Properties predicted by machine learning for possibly hypothetical materials (not simulated directly):

amorphous Si51Al36Co13 oxide
functional: ML-r2SCAN+rVV10
remark: a learned potential made the glass
modulus of elasticity: 84 GPa

amorphous Hf73Al13Zr9Zn5 oxide
functional: ML-r2SCAN+rVV10
remark: a learned potential made the glass
modulus of elasticity: 149 GPa